Surrogate-model predictions for materials that may not exist:

compound & symmetry & system & theory & remark & result \\
\hline
monoclinic Li$_{3}$YBe$_{2}$GaBiTe$_{5}$ & C2/c, no. 15 & (100)-oriented surface, from the bulk band edges & ML-DFT-HSE06 & - & IP 4.50 eV \\
R-3m SrSn2As2(0001) on R-3m NaLuS2(0001) & - & - & ML-r2SCAN+rVV10 & this method failed a lab check & work of separation 0.41 J m⁻² \\